Machine-learning estimates, not calculations

AuBr(001) with a Rb₂P₃(001) overlayer | ML-r²SCAN+rVV10 | work of separation 0.45 J/m²